Surrogate-model predictions for materials that may not exist:

According to ML-r2SCAN+rVV10 with HSE06 band edges, phosphorene monolayer on a Pt3Sn(111) electrode (remark: this method failed a lab check) has a Schottky barrier height for electrons of 0.44 eV.
According to ML-r²SCAN, Zn4AuCu4 (space group I4/mmm) has an estimated band gap of 0.00 eV.
According to ML-r²SCAN, BeVHf2B5 (space group P3m1) has an electrical resistivity at 300 K of 11.0 μΩ·cm.
According to ML-r2SCAN+rVV10 with HSE06 band edges, a film of cubic Cs2PtCl6(111) on monoclinic Sc2Si2O7(010) has a barrier height for holes going from Cs2PtCl6 to Sc2Si2O7 of -0.71 eV.
At the ML-r2SCAN+rVV10 with HSE06 band edges level, substitutional bromine on the selenium site in HfCs4Se4 (space group I-42m) (at the defect's most favorable μ limit) (remark: further charges may be stable) shows a formation energy with the Fermi level at midgap of 0.29 eV.
According to ML-r2SCAN+rVV10, a HgAg2SiSe3S(001) slab (space group Cm) has a γ_surf of 0.38 J/m².
At the ML-RPBE level, a Ti2Am2O7(110) slab (space group Fd-3m) shows a DFT-RPBE adsorption energy E_ads of Cl of -0.56 eV.
According to ML-r²SCAN, Pd3Gd6Ca2SrO15 (space group P-1) (remark: without LO-TO splitting) has a highest phonon wavenumber at q = 0 (without LO–TO splitting) of 647 1/cm.
At the ML-r2SCAN+rVV10 level, Sb3OSe6 (space group P21/m) shows a Drude plasma frequency of 1.48 eV.
According to an ML model of the study of a defect (r2SCAN, against HSE06's band edges, with one trapped carrier's self-interaction removed), substitutional magnesium on the aluminum site in aluminum nitride (space group P63mc) (remark: further charges may be stable) has a mid-gap defect formation energy in the most favourable chemical-potential limit of 0.46 eV.
At the ML-r²SCAN level, a dilute Ir solute in Rh (space group Fm-3m) shows a heat of solution ΔH_sol from the pure element of -0.02 eV.
At the ML-r²SCAN level, a NiW2Ti2ZrC4(0001) slab (space group P63/mmc) shows an E_vac − EF of 4.40 eV.
At the ML-r²SCAN level, ScZr3Te2P3 (space group P63/mmc) shows an estimated band gap of 0.00 eV.
At the ML-r²SCAN level, YAg2In (space group R-3m) shows an estimated band gap of 0.00 eV.
According to ML-HSE, substitutional niobium on the zirconium site in Zr3O3N2 (space group Cm) (remark: further charges may be stable) has a (−1/0) level relative to the valence band maximum of 3.44 eV.
According to ML-r²SCAN, Ca and Sr on each other's sites in CaSrGe (space group Pnma) (charge: 0) has a site-exchange energy for two neighboring atoms of 0.38 eV.
According to ML-r²SCAN, a dilute Ti solute in W (space group Im-3m) has a heat of solution ΔH_sol from the pure element of -0.75 eV.
According to ML-r²SCAN, Ta3Sb5 (space group Cmmm) has a formation energy of -0.03 eV/atom.
According to ML-HSE06+D3, BaPd2Se3 (space group Pmm2) has an estimated band gap of 0.52 eV.
According to ML-r²SCAN, GdGa3O3 (space group P21/m) has a formation energy of -2.00 eV/atom.
At the ML-r²SCAN level, Zr2Al (space group P63/mmc) shows a formation energy of -0.37 eV/atom.
At the ML-r2SCAN+rVV10 level, Nb2O5–Ta2O5–La2O3–TiO2 glass (33.9 mol% Nb2O5, 18.6 mol% Ta2O5, 16.9 mol% La2O3, 30.5 mol% TiO2) (remark: a learned potential made the glass) shows a ΔEf of -3.17 eV/atom.
At the ML-r²SCAN level, amorphous Ge31As12Se51Ta6 (remark: a learned potential made the glass) shows a static dielectric constant of 13.4.
At the ML-r2SCAN+rVV10 level, amorphous Zn73Ta14Si13 oxide (remark: a learned potential made the glass) shows a ρ of 5.72 g/cc.
At the ML-r²SCAN level, ZnRu2Ba2Sb4 (space group Cmcm) shows a formation energy of -0.57 eV/atom.
According to ML-r2SCAN with HSE06 band edges, NiSi2 on a diamond(100) substrate (remark: this method failed a lab check) has a Schottky barrier height for electrons of 4.56 eV.
At the ML-r²SCAN level, Si0.4La0.32Ta0.2Zn0.08O1.28N0.38 glass (remark: a learned potential made the glass) shows an estimated electronic gap counting tail states of 3.11 eV.
At the ML-r²SCAN level, the (010) surface of RbNbLa2O6 (space group Pmn21) shows a VBM depth below vacuum of 4.70 eV.
According to ML-r2SCAN+U, a barium orthophosphate(210) slab (space group P4332) has a VBM depth below vacuum of 5.26 eV.
At the ML-G0W0 with spin-orbit coupling level, SnSr4S5 (space group Cm) shows an estimated band gap of 2.30 eV.
According to ML-r2SCAN+rVV10, amorphous Hf90Zr10 oxynitride with 5% N (remark: a learned potential made the glass) has a Young's modulus of elasticity of 153 GPa.
According to ML-r²SCAN, Ge30Te31S39 glass (at.%) (remark: a learned potential made the glass) has a static dielectric constant of 12.1.